Approximate values from a learned model for possibly hypothetical materials (not first-principles results)

According to ML-DFT (r2SCAN), FeMnO₄Y (space group P1̄, no. 2) has an estimated VBM–CBM gap of 0.81 eV.
According to ML-r2SCAN+rVV10, LaSnTe (space group P4/nmm, no. 129) has an intraband plasma frequency of 4.36 eV.
According to ML-DFT (r2SCAN), AlAuSr (001) (space group Pnma, no. 62) has a work function φ of 2.60 eV.
According to ML-r2SCAN+rVV10 with HSE06 band edges, Ge (100) [Fd3̄m] on top of Ga₂O₃ (0001) [R3̄c] has a VBM of the film relative to the substrate of 3.82 eV.
According to ML-DFT (r2SCAN), non-crystalline 51SnO₂–21MgO–18GeO₂–10TiO₂ (mol%) (remark: a learned potential made the glass) has a static relative permittivity of 13.5.
According to ML-DFT (r2SCAN), Be₃P₂ (space group P3̄m1, no. 164) has an ε_inf of 10.0.
At the ML-DFT (r2SCAN) level, OSY₂ (space group P4/nmm, no. 129) shows an estimated VBM–CBM gap of 0.00 eV.
According to ML-r2SCAN+rVV10 with HSE06 band edges, Cu (111) deposited on LiTaO₃ (101̄0) has a barrier height Φ_Bn of 1.46 eV.
According to ML-r2SCAN+rVV10, the interchange of one S atom and one Th atom in S₂Th (space group P3̄m1, no. 164) (charge: 0) has an energy cost of swapping two nearby atoms of 7.42 eV.
At the ML-r2SCAN+rVV10 with HSE06 band edges level, the Y_Ba defect in Ba₂GeS₁₀Sb₄ (space group P4₂/mbc, no. 135) (under the most favorable growth conditions for the defect) (remark: further charges may be stable) shows a ΔH_f (E_F = E_VBM + E_g/2) of 0.96 eV.
According to ML-HSE06 on a learned potential's paths, V_O migration in Fe₇K₅O₁₃ (space group F23, no. 196) (ion charge: -2, path: the easiest) has a migration barrier E_m of 0.85 eV.
According to ML-r2SCAN+rVV10, ZrN (100)/1L PtTe₂ has a work of adhesion W_adh for rigid separation of 1.38 J/m^2.
At the ML-DFT-PBEsol level, Al₄Cu₂NaPd (space group R3̄m, no. 166) shows a ΔE_f of -0.30 eV atom⁻¹.
At the ML-r2SCAN+rVV10 with HSE06 band edges level, the CaAg (001) [Cmcm]/RuS₂ (100) [Pa3̄] interface (remark: this method failed a lab check) shows a barrier height Φ_Bn of 0.17 eV.
According to an ML model of the study of adsorption in HSE06+D4 (starting from r2SCAN's structures), CrN₄V₃ (202̄3) (space group P6̄m2, no. 187) has a HSE06+D4 adsorption energy of fluorine of -2.08 eV.
At the ML-DFT (r2SCAN) level, Ag₄CuSc₃Zn₈ (space group P4/mmm, no. 123) shows a ΔE_f of -0.19 eV atom⁻¹.